ML-HSE06 + spin-orbit coupling predicts that the InAs/AlGaSb (Al content 93.75%) heterojunction on InP(110) (remark: this method failed a lab check) has an E$_c$(Al$_{0.9375}$Ga$_{0.0625}$Sb) - E$_c$(InAs) of 0.8 eV.